## intermetallic HfNi2PtAl4 [I4/mmm]
ML-DFT (r2SCAN) results
predicted band gap: 0.00 eV

## BeCo on AlGaN2(0001)
ML-DFT (r2SCAN) results
interface energy: 0.90 J/m²

## La15InO24 (lanthanum indium oxide) [C2]
ML-DFT (r2SCAN) results
static dielectric constant: 17.3

## P21/c TaON(100) on R3m InSe(0001)
ML-r2SCAN+rVV10 with HSE06 band edges results
valence offset (film less substrate): -1.96 eV